Surrogate-model predictions

{"compound": "niobium(110) [Im-3m]/NdCd(110) [Pm-3m]", "method": "ML-predicted r2SCAN+rVV10", "ideal work of separation [J/m²]": 2.72}
{"compound": "zirconium carbide (100) [Fm-3m]/rhenium(10-10) [P63/mmc]", "method": "ML-predicted r2SCAN+rVV10", "ideal work of separation [J/m²]": 3.6}
{"compound": "Y3Ge5(001) [Fdd2]/tin(IV) fluoride (001) [I4/mmm]", "method": "ML-predicted r2SCAN+rVV10", "remark": "this method failed a lab check: work of separation", "ideal work of separation [J/m²]": 1.07}
{"compound": "Pm-3m Sc3InN(100) on Fm-3m Al(100)", "method": "ML-predicted r2SCAN+rVV10", "ideal work of separation [J/m²]": 2.35}
{"compound": "Fe(110) on LaOBr(001) (matlockite structure)", "method": "ML-predicted r2SCAN+rVV10", "remark": "this method failed a lab check: a work of adhesion's change between two substrates", "ideal work of separation [J/m²]": 0.65}
{"compound": "Pd(111) on B-ended HfB2(0001) (aluminium diboride structure)", "method": "ML-predicted r2SCAN+rVV10", "remark": "this method has passed no lab check, and failed one on pairs that react", "ideal work of separation [J/m²]": 4.58}
{"compound": "magnesium(0001) on a calcium carbonate (10−14) substrate", "method": "ML-predicted r2SCAN+rVV10", "remark": "this method failed a lab check: a work of adhesion's change between two substrates", "ideal work of separation [J/m²]": 0.46}
{"compound": "beryllium(0001) [P63/mmc]/SiGe(110) [F-43m]", "method": "ML-predicted r2SCAN+rVV10", "remark": "this method failed a lab check: work of separation", "ideal work of separation [J/m²]": 2.09}
{"compound": "titanium trialuminide (112) [I4/mmm]/AlInN2(010) [Pmc21] [wurtzite (10-10)]", "method": "ML-predicted r2SCAN+rVV10", "remark": "this method failed a lab check: work of separation", "ideal work of separation [J/m²]": 2.32}
{"compound": "Im-3m Li(111) on F-43m LiZnN(110)", "method": "ML-predicted r2SCAN+rVV10", "remark": "this method failed a lab check: work of separation", "ideal work of separation [J/m²]": 1.34}
{"compound": "copper(II) sulfide (0001) [P63/mmc]/InGaN2(010) [Pmc21] [wurtzite (10-10)]", "method": "ML-predicted r2SCAN+rVV10", "remark": "this method failed a lab check: work of separation", "ideal work of separation [J/m²]": 1.63}
{"compound": "nickel disilicide (110) [Fm-3m]/Hf3Ge(100) [P42/n]", "method": "ML-predicted r2SCAN+rVV10", "ideal work of separation [J/m²]": 3.47}